NbSn2 on CdTe(110) | ML-r2SCAN | interface energy per unit area: 0.8 J/m2
interface between ScGa and InGaAs₂(001) | ML-r2SCAN | interface energy per unit area: -0.5 J/m2
interface between ZrIr₃ and c-BN(001) | ML-r2SCAN | interface energy per unit area: 3.8 J/m2
interface between PtIn₂ and InP(110) | ML-r2SCAN | interface energy per unit area: 0.9 J/m2
interface between YCu₂ and β-Ga₂O₃(001) | ML-r2SCAN | interface energy per unit area: -3.2 J/m2
interface between HfN and diamond(001) | ML-r2SCAN | interface energy per unit area: 3.8 J/m2
interface between Ti₃SiC₂ and 3C-SiC(001) | ML-r2SCAN | interface energy per unit area: 0.9 J/m2
interface between TaPd₃ and Ga₂AsSb(001) | ML-r2SCAN | interface energy per unit area: 0.4 J/m2
interface between Ti₃Pd₅ and In₂AsP(001) | ML-r2SCAN | interface energy per unit area: 0.1 J/m2
interface between NbRh and InAlP₂(110) | ML-r2SCAN | interface energy per unit area: 0.2 J/m2
Au2Ga on AlGaN2(0001) | ML-r2SCAN | interface energy per unit area: 0.9 J/m2
interface between CrB and α-Ga₂O₃(112̄0) | ML-r2SCAN | interface energy per unit area: 1.2 J/m2
interface between IrSn₂ and AlGaAs₂(001) | ML-r2SCAN | interface energy per unit area: 1.0 J/m2
interface between NiSi and AlSb(110) | ML-r2SCAN | interface energy per unit area: 1.1 J/m2
interface between Rh₂Ge and AlN(101̄0) | ML-r2SCAN | interface energy per unit area: 2.3 J/m2
interface between Ta₂Ni and BAs(001) | ML-r2SCAN | interface energy per unit area: 1.1 J/m2